Machine-learning estimates, not calculations

A nearest-neighbor pair of a beryllium atom at an interstitial site and carbon replacing an oxygen atom in monoclinic HfO2 [P21/c] was studied in ML-estimated HSE06 (remark: shallow levels aren't counted), where its thermodynamic +2/0 level above the valence band equals 2.32 eV.
The 1NN complex of substitutional B on the C site with substitutional Fe on the Si site in 4H-SiC was studied in ML-HSE06 (remark: shallow levels aren't counted), where its +1/0 ionization level above the VBM equals 0.53 eV.
Within ML-estimated HSE06, the nearest-neighbour configuration of the Cu_Zr substitutional defect and Cu occupying one Zr site in HfZrO4 [Pc] (an ordered alloy) (remark: shallow levels aren't counted) is found to have a -1/-2 level relative to the VBM of 1.13 eV.
Within estimated HSE06, the vanadium interstitial paired with substitutional Sn in Si (remark: shallow levels aren't counted) is found to have a charge-state transition level (2+/1+) referenced to the VBM of 0.4 eV.